Estimates for ideal, clean interfaces

the tetragonal Y2BiO2(001)/hexagonal NbAu2(11-20) interface was studied in ML-r2SCAN+rVV10, where its ideal work of separation (W_sep) equals 3.09 J/m².
Within ML-r2SCAN+rVV10, the cubic LiZn(111)/monoclinic HfZrO4(001) [ferroelectric hafnia (100)] interface (remark: this method failed a lab check: work of separation) is found to have an ideal work of separation (W_sep) of 1.24 J/m².